Estimates from a network trained on simulations for known or invented materials (not simulated directly):

| formula | symmetry | case | functional | remark | result |
|---|---|---|---|---|---|
| PbP2N4 | Pna21 | O on P's site | an ML model of the study of a defect (r²SCAN+rVV10, against HSE06's band edges) | further charges may be stable | defect's formation energy in mid-gap, under the growth that favours it 6.33 eV |
| strontium pyroantimonate | Fd3̄m, #227 | - | ML-DFT-r2SCAN | - | static permittivity 12.9 |
| Cr₃Sb₇ | C2/m, #12 | (010) facet | ML-DFT-r2SCAN | - | surface energy 0.66 J/m2 |
| Sr3ZrO5 | Immm | (011) surface | ML-RPBE | - | adsorption energy of H by RPBE 0.51 eV |
| Y3Mg3IrCu2 | P-62m | - | ML-DFT-r2SCAN | - | estimated band gap 0.00 eV |
| boron arsenide | F4̄3m, #216 | hydrogen interstitial (Hᵢ) | ML-DFT-HSE06 | further charges may be stable | transition level above valence band (+1/0) 0.73 eV |
| Hf₉Zn₄Pb₂O₂₄ | Cm, #8 | - | ML-DFT-r2SCAN | - | mean electron mass 1.13 m_e |
| Rh(001) deposited on Sb₂O₃(100) | - | - | ML-r²SCAN+rVV10 with HSE06 band edges | - | electron barrier 1.60 eV |
| RuPtRhIrO6 | P2/m | - | ML-DFT-r2SCAN | - | shear modulus 98 GPa |
| amorphous Al₁₅.₈Hf₁₄.₄Ti₅.₈O₆₄ | - | - | ML-r²SCAN+rVV10 | a learned potential made the glass | Young's modulus 149 GPa |
| Fe₃Ru in contact with a-Al₂O₃ | - | - | ML-DFT-r2SCAN | a learned potential made the glass; this method failed a lab check | effective work function 4.46 eV |
| CuPd(110) deposited on PbWO₄(101) | - | - | ML-r²SCAN+rVV10 with HSE06 band edges | - | electron barrier 2.25 eV |
| CuTeCl | Ibca, #73 | (100) facet | ML-r²SCAN+rVV10 | - | ionization energy 5.26 eV |
| YHf₂AlF₁₂ | P1, #1 | - | ML-PBEsol+U | - | electronic permittivity 2.30 |
| SbGaO₃ | Pna2₁, #33 | - | ML-HSE06 with spin-orbit coupling where it matters, over all directions | - | mean electron mass 0.99 m_e |
| Nb5Si3 on β-Ga2O3(-201) | - | - | ML-r²SCAN with HSE06 band edges | this method failed a lab check | electron barrier 0.00 eV |
| amorphous Ge56Nb27Hf17 oxide | - | - | ML-r²SCAN+rVV10 | a learned potential made the glass | Young's modulus 61 GPa |
| Cs₂P₂Se₆ | Immm, #71 | - | ML-r²SCAN+rVV10 | - | mean electron mass 0.81 m_e |
| ZnBe2Te3 | Imm2 | temperature: 300 | ML-r²SCAN+rVV10 | - | mean lattice thermal conductivity with one isotope of each element at 300 K by the Boltzmann equation in r2SCAN 25.6 W/(m K) |
| Cs₂KF₃ | I4/mmm, #139 | - | ML-DFT-r2SCAN | - | mean electron mass 0.48 m_e |
| BaTiIrO6 | P312 | - | ML-r²SCAN+U and HSE06 | - | electronic permittivity 5.10 |
| CaYRu₄Si₄ | P4/mmm, #123 | - | ML-DFT-r2SCAN | - | shear modulus 82 GPa |
| amorphous gallium-antimony-selenium (24 at.% Ga, 19 at.% Sb and 57 at.% Se) | - | - | ML-r²SCAN with HSE06's shift | a learned potential made the glass; this method failed a lab check | estimated Tauc gap 1.43 eV |
| AgPt3O2N4H3 | P-1 | - | ML-r²SCAN+rVV10 | - | shear modulus 34.0 GPa |